Estimates from a network trained on simulations.

Q: What does ML-r2SCAN+rVV10 with HSE06 band edges give for P21/c Ba3P14(010) on R-3m B6P(10-11)?
A: The valence band offset of Ba₃P₁₄ with respect to B₆P is 0.38 eV.

Task: estimate the ML-r2SCAN+rVV10 with HSE06 band edges result for Ia-3 Gd2O3(110) on I4/mcm Ba3SiO5(112) (remark: 4f levels left out).
Answer: valence band offset of Gd₂O₃ with respect to Ba₃SiO₅ -1.19 eV

Q: What does ML-r2SCAN+rVV10 with HSE06 band edges give for Ia-3 La2O3(110) on P42/ncm AuI(001), fit 2?
A: The valence band offset of La₂O₃ with respect to AuI is -0.66 eV.

Task: estimate the ML-r2SCAN+rVV10 with HSE06 band edges result for orthorhombic RuP₂ (010)/hexagonal AlN (10-10).
Answer: valence band offset of RuP₂ with respect to AlN 1.98 eV

Q: What does ML-r2SCAN+rVV10 with HSE06 band edges give for cubic SrZrO₃ (110)/delafossite CuCrO₂ (1-102)?
A: The valence band offset of SrZrO₃ with respect to CuCrO₂ is -1.95 eV.

Task: estimate the ML-r2SCAN+rVV10 with HSE06 band edges result for tetragonal MgF₂ (100)/trigonal ZrS₂ (0001).
Answer: valence band offset of MgF₂ with respect to ZrS₂ -4.56 eV

Q: What does ML-r2SCAN+rVV10 with HSE06 band edges give for cubic BaF₂ (111)/cubic SnTe (111)?
A: The valence band offset of BaF₂ with respect to SnTe is -5.51 eV.

Task: estimate the ML-r2SCAN+rVV10 with HSE06 band edges result for R-3c Ga2O3(10-11) on R-3 MgPSe3(0001).
Answer: valence band offset of Ga₂O₃ with respect to MgPSe₃ -2.20 eV

Q: What does ML-r2SCAN+rVV10 with HSE06 band edges give for rhombohedral RbSmS₂ (0001)/cubic KHgF₃ (100) (remark: 4f levels left out)?
A: The valence band offset of RbSmS₂ with respect to KHgF₃ is 1.17 eV.

Task: estimate the ML-r2SCAN+rVV10 with HSE06 band edges result for hexagonal MoSe₂ (0001)/tetragonal AlGaAs₂ (100) [zincblende (110)].
Answer: valence band offset of MoSe₂ with respect to AlGaAs₂ 0.04 eV

Task: estimate the ML-r2SCAN+rVV10 with HSE06 band edges result for F-43m InP(110) on F-43m LiAlSi(110).
Answer: valence band offset of InP with respect to LiAlSi -1.00 eV

Task: estimate the ML-r2SCAN+rVV10 with HSE06 band edges result for hexagonal WSe₂ (0001)/tetragonal PrOI (001) (remark: 4f levels left out).
Answer: valence band offset of WSe₂ with respect to PrOI 1.79 eV

Q: What does ML-r2SCAN+rVV10 with HSE06 band edges give for R-3m NaErS2(10-14) on Pnma CaZrO3(010) (remark: 4f levels left out)?
A: The valence band offset of NaErS₂ with respect to CaZrO₃ is 1.89 eV.

Q: What does ML-r2SCAN+rVV10 with HSE06 band edges give for I-42d SiO2(101) on Pnnm OsP2(010)?
A: The valence band offset of SiO₂ with respect to OsP₂ is -3.42 eV.

Q: What does ML-r2SCAN+rVV10 with HSE06 band edges give for I4mm BaSrTi2O6(100) [perovskite (110)] on Pbam Ca2SnO4(101), fit 2?
A: The valence band offset of BaSrTi₂O₆ with respect to Ca₂SnO₄ is 0.30 eV.

Task: estimate the ML-r2SCAN+rVV10 with HSE06 band edges result for antifluorite Mg₂Si (111)/orthorhombic AlGaN₂ (100) [wurtzite (11-20)].
Answer: valence band offset of Mg₂Si with respect to AlGaN₂ 2.23 eV